# Properties predicted by machine learning (not calculations)

## BaSO4 (P63/mmc)
ML-r2SCAN+U results
predicted smallest direct gap: 6.06 eV